Machine-learning estimates, not calculations

SiC, As(C) diffusing via V(C) [-1], 3C
functional: ML-HSE06
migration enthalpy: 4.53 eV

monoclinic HfO2, As on O's site next to N on O's site
functional: ML-HSE06
energy lowering upon pairing, As_O(-1) + N_O(-1) → As_O–N_O(-2): -0.14 eV